Estimates for ideal, clean interfaces

Task: estimate the estimated r2SCAN+rVV10 result for a film of orthorhombic TiGe2(010) on trigonal AlPO4(0001) (remark: this method failed a lab check: work of separation).
Answer: work of separation W_sep 1.3 J/m²

Q: What does estimated r2SCAN+rVV10 give for a film of hexagonal La(0001) on rhombohedral CsICl2(10-11) (remark: this method failed a lab check: work of separation)?
A: The work of separation W_sep is 2.6 J/m².

Task: estimate the estimated r2SCAN+rVV10 result for a film of orthorhombic CrB(111) on orthorhombic Cs2Se3(010) (remark: this method failed a lab check: work of separation).
Answer: work of separation W_sep 1 J/m²

Task: estimate the estimated r2SCAN+rVV10 result for a film of cubic HfIr3(110) on tetragonal TiAl3(112).
Answer: work of separation W_sep 5 J/m²

Task: estimate the estimated r2SCAN+rVV10 result for a film of orthorhombic Zr3AlN(010) on cubic Rb2PtCl6(111) (remark: this method failed a lab check: work of separation).
Answer: work of separation W_sep 2 J/m²

Q: What does estimated r2SCAN+rVV10 give for a film of cubic Au(111) on tetragonal Ca4As2O(101) (remark: this method failed a lab check: work of separation)?
A: The work of separation W_sep is 1.4 J/m².

Q: What does estimated r2SCAN+rVV10 give for a film of tetragonal BaNb7O9(001) on cubic Li3NbO4(100) (remark: this method failed a lab check: work of separation)?
A: The work of separation W_sep is 1.6 J/m².

Q: What does estimated r2SCAN+rVV10 give for P6/mmm LaZn5(11-21) on Fm-3m TiC(100)?
A: The work of separation W_sep is 2.2 J/m².